Estimated by a model fitted to DFT

Crystal	Space group	Case	Theory	Remark	Result
β-Ga2O3	-	interstitial O and the Li interstitial side by side	ML-predicted HSE06	-	energy gain upon Li_i(+1) + O_i(+1) → Li_i–O_i(+2) -0.18 eV
CdTe	F-43m	0 state of Pd in interstitial configuration, zinc-blende	ML-r2SCAN	-	migration enthalpy 0.47 eV
garnet Y3Al5O12	-	Sb interstitial [-1]	ML-r2SCAN	-	rate-limiting migration barrier 0.63 eV
α-quartz SiO2	-	one P atom in place of a host O atom and substitutional Zn on the Si site on neighbouring sites	ML-estimated HSE06	-	binding energy (positive if they attract) (between neutral defects) 5.39 eV
corundum (Al2O3)	-	1NN complex of substitutional Fe on the Al site with Y occupying one Al site	ML-estimated HSE06	shallow levels aren't counted	position of the -1/-2 level above the VBM 7.35 eV
3C-SiC	-	F(i)(+1)	ML-predicted r2SCAN	-	rate-limiting migration barrier 2.34 eV
B4 ZnO	-	As on Zn's site next to Hf on Zn's site	ML-estimated HSE06	-	association energy for As_Zn(+2) + Hf_Zn(+2) → As_Zn–Hf_Zn(+4) -1.59 eV
C-type Sc2O3	-	complex of an Al atom occupying a Sc site and Ti in place of one Sc atom	estimated HSE06	-	charge-neutral pair binding energy 0.07 eV
In0.5Ga0.5As, with In and Ga in alternate (001) planes (the real alloy is mostly random)	-	Si_As bound to a nearest-neighbour As vacancy in the 0 charge state	surrogate r2SCAN	-	migration barrier 2.31 eV
alpha-CaF2	-	Hf at a Ca site paired with a Na atom at an interstitial site	ML-HSE06	-	binding energy for Hf_Ca(0) + Na_i(+1) → Hf_Ca–Na_i(+1) 0.49 eV
C	Fd-3m	C vacancy next to B on the C sublattice	ML-HSE06	-	binding energy with pair and constituents neutral 3.88 eV
wurtzite GaN	P63mc	extra, interstitial cobalt atom beside yttrium on the gallium site	ML-estimated HSE06	-	complex binding energy for total charge +2 0.22 eV
HfO2	Pca21	I on O's site next to interstitial Co	ML-estimated HSE06	shallow levels aren't counted	+3/+2 level, VBM-referenced 2.57 eV
tetragonal ZrO2	-	Be on interstitial sites in charge state +2	ML-r2SCAN	-	long-range migration barrier 1.12 eV
cubic BN	-	Mg at a B site next to an extra, interstitial Ni atom	ML-HSE06	-	binding energy (attraction positive) for Mg_B(-1) + Ni_i(+2) → Mg_B–Ni_i(+1) 2.54 eV
bulk 2H-MoS2	-	nearest-neighbour configuration of Ag occupying one Mo site and the Ta-on-Mo substitution	surrogate HSE06	shallow levels aren't counted	position of the -2/-3 level above the VBM 1.3 eV
litharge-type SnO	-	nearest-neighbour configuration of the O monovacancy and the Cl-on-O substitution	surrogate HSE06	-	energy lowering upon pairing, Cl_O(+1) + v_O(+2) → Cl_O–v_O(+3) -0.12 eV
periclase (MgO)	-	hafnium substituting for magnesium paired with substitutional scandium on the magnesium sublattice	estimated HSE06	-	equilibrium binding energy at the conduction band's bottom 0.75 eV
tetragonal SrTiO3	I4/mcm	Cd_Ti-V_Ti complex	surrogate HSE06	shallow levels aren't counted	E(-2/-6) − E_VBM 1.41 eV
rhombohedral YOF	-	Si on interstitial sites, q = +2	ML-predicted HSE06	-	migration energy 1.55 eV
c-In2O3	-	O on In's site next to Sr on In's site	surrogate HSE06	-	binding energy (positive if they attract) (O_In(+2) + Sr_In(0) → O_In–Sr_In(+2)) 1.44 eV
Hf0.5Zr0.5O2 in hafnia's polar orthorhombic form, with Hf and Zr in alternate (001) planes	-	Cu occupying one Zr site adjacent to P at a site normally held by Zr	ML-HSE06	shallow levels aren't counted	(-1/-2) level measured from the valence band maximum 2.89 eV
bulk 2H-WSe2	-	Cl interstitial directly beside Mg occupying one W site	estimated HSE06	shallow levels aren't counted	-1/-2 level relative to the VBM 1.06 eV
Au	Fm-3m	Mg_Au-V_Au pair, fcc	surrogate r2SCAN	-	migration enthalpy 0.62 eV
zinc-blende GaAs	-	Br substituting for As immediately neighbouring one Li atom in an interstitial position	estimated HSE06	shallow levels aren't counted	transition level above valence band (+3/+1) 0.66 eV
zinc-blende ZnTe	-	Al_i in the 0 charge state	estimated r2SCAN	-	migration enthalpy 0.97 eV
Cu2O	Pn-3m	Ru migration by the interstitial mechanism, cuprite, charge +1	estimated r2SCAN	-	activation energy for migration 0.88 eV
InGaZnO4	P2/m	Na_Ga-Mn_i complex, an ordered alloy	ML-HSE06	shallow levels aren't counted	+3/+2 thermodynamic level (from VBM) 0.12 eV
SiGe, ordered as zinc blende (the real alloy is random)	-	In_Si-Pd_Si complex	ML-estimated HSE06	-	equilibrium binding energy at mid-gap 0.03 eV
zinc-blende GaP	-	Mg on Ga's site next to a vacancy of Ga	ML-HSE06	-	complex binding energy for total charge 0 1.03 eV
Si3N4	P63/m	0 state of Zn atom at an interstitial site, β-phase	ML-predicted r2SCAN	-	migration barrier 0.09 eV
hafnon, HfSiO4	-	complex of a Be atom at an interstitial site and a Cu interstitial	ML-estimated HSE06	-	fixed-charge binding energy for Be_i(-1) + Cu_i(-1) → Be_i–Cu_i(-2) 1.19 eV